Estimated by a model fitted to DFT

LiRhO₂ (0001)/Si₃Ge (210) [diamond structure (310)] / surrogate r²SCAN+rVV10 / work of separation 1.18 J/m²